Surrogate-model predictions

[ML-predicted HSE06] monoclinic ZrO2, S on O's site next to interstitial O: binding energy (positive if they attract) (S_O(+6) + O_i(0) → S_O–O_i(+6)) = 2.41 eV